Output of a DFT surrogate for known or invented materials

K4Rb4PdSe3I3 (I4/mmm) by ML-r2SCAN+rVV10 => E 23 GPa
NaAlSe2 (P-4m2) by ML-r2SCAN+rVV10 => E 35 GPa
Zr3VN2 (C2/m) by ML-r2SCAN => E 251 GPa
LaNi5Ge2 (Immm) by ML-r2SCAN => E 144 GPa
CuFe14Si (P-4m2) by ML-r2SCAN => E 171 GPa
Ca3La2MgAg (P21) by ML-PBEsol => E 33 GPa
NaB12 (I-42m) by ML-r2SCAN => E 310 GPa
Sr2CaAu2 (P4/mbm) by ML-r2SCAN => E 40 GPa
Mg14ZrSn (Amm2) by ML-r2SCAN => E 58 GPa
BaLa2GeTe2 (Cmcm) by ML-r2SCAN => E 58 GPa
Cu2NiSnTeS3 (Cm) by ML-r2SCAN+rVV10 => E 70 GPa
Zr3NiPdPtAl3 (P-6) by ML-r2SCAN => E 181 GPa
MgCdZn2S4 (I-42m) by ML-r2SCAN+rVV10 => E 66 GPa
HfCr2 (Fd-3m) by ML-PBEsol => E 214 GPa
LiAg2 (Fd-3m) by ML-r2SCAN => E 54 GPa
Zn4Co2Si6Ir3Rh (Pmmn) by ML-r2SCAN => E 229 GPa